Estimated by a model fitted to DFT

We ran ML-predicted DFT-HSE06 on a potassium–cobalt defect pair (K_Hf–Co_i) in baddeleyite-type hafnium dioxide (remark: shallow levels aren't counted) and found that its transition level above valence band (-1/-2) is 3.56 eV.